| crystal | space group | theory | electron density of states mass [m_e] |
|---|---|---|---|
| ordered AlSb₀.₇₅P₀.₂₅ | I-42m | ML-r2SCAN+rVV10 | 0.6 |
| Ca1 Ga2 Se4 | Cccm | ML-r2SCAN+rVV10 | 0.4 |
| SnC₆N₆H₄ | P2₁/c | ML-r2SCAN+rVV10 | 6 |
| F13 K5 Ti2 | Cm | ML-r2SCAN meta-GGA | 27 |
| La2 Nb1 O5 | C2/m | ML-r2SCAN meta-GGA | 5 |
| C₂₆H₂₆Br₂N₄Ni₂ | P-1 | ML-r2SCAN+rVV10 | 8 |
| Ba1 H1 I1 O1 | R32 | ML-r2SCAN meta-GGA | 0.4 |
| CoAl5Te3O18 | P321 | ML-r2SCAN meta-GGA | 9 |
| Cr1 Mo1 N5 Y1 | Pnnm | ML-r2SCAN meta-GGA | 2.2 |
| antiperovskite Li₃OI | - | ML-r2SCAN+rVV10 | 0.7 |
| B3 Li1 O5 | Pna2₁ | ML-r2SCAN meta-GGA | 0.7 |
| Ag1 Cd1 Sb1 Se4 | I-4 | ML-r2SCAN+rVV10 | 0.17 |
| Cl4 Mo2 O3 | C2/m | ML-r2SCAN+rVV10 | 4 |
| Rb2KEuCl6 | Fm-3m | ML-r2SCAN meta-GGA | 6 |
| Mn1 O6 Te1 Zr1 | P312 | ML-r2SCAN+U | 0.6 |
| C₆H₁₅ClN₄O₂ | P1 | ML-r2SCAN+rVV10 | 6 |
| Ge1 Hf1 Mo1 O6 | P4₂nm | ML-r2SCAN+U | 13 |
| Al3 Be3 F4 Li1 O9 Sr3 | R3m | ML-r2SCAN meta-GGA | 0.5 |
| Ba1 La1 N4 Re1 | P2₁/m | ML-r2SCAN meta-GGA | 1.9 |
| Cd2 Ge1 Se9 V1 | P1 | ML-r2SCAN+rVV10 | 3 |
| Zn2(N4O4)(OH)2 | Pbca | ML-r2SCAN+rVV10 | 13 |
| C₇H₉CuNO₇P₂ | P-1 | ML-r2SCAN+rVV10 | 16 |
| Mn2 Ni1 O6 Ti1 | R3 | ML-r2SCAN+U | 4 |
| As2 Cs2 In1 Na1 | Ibam | ML-r2SCAN+rVV10 | 0.20 |
| Sr2Pd3O8 | P21/m | ML-r2SCAN meta-GGA | 5 |
| Bi1 Co1 Cu1 Li5 O6 | Cmm2 | ML-r2SCAN meta-GGA | 4 |
| Ni1 O4 Ra3 | R-3c | ML-r2SCAN+U | 8 |
| F2 H1 K1 | I4/mcm | ML-r2SCAN+rVV10 | 0.6 |
| Na2 O8 P1 Se1 Y1 | Ibca | ML-r2SCAN meta-GGA | 0.8 |
| Mg3 N7 Na5 O5 Sr1 | C2/m | ML-r2SCAN+rVV10 | 3 |
| Na8SiCBr14 | Pbcm | ML-r2SCAN+U+rVV10 | 2.3 |
| F4 O1 U1 | R3m | ML-r2SCAN meta-GGA | 45 |